Q: What does ML-r2SCAN+SOC give for AgTl3Ce2S6 in C2/m?
A: The spin splitting ΔCB is 0.0 meV.

Q: What does ML-r2SCAN+SOC give for RbGe2N7O6 in P-1?
A: The spin splitting ΔCB is 0.0 meV.

Task: estimate the ML-r2SCAN+SOC result for Zr3H20Br2N2O5Pt in P-1.
Answer: spin splitting ΔCB 0.0 meV

Task: estimate the ML-r2SCAN+SOC result for BaCaSb2F10 in R3m.
Answer: spin splitting ΔCB 7.5 meV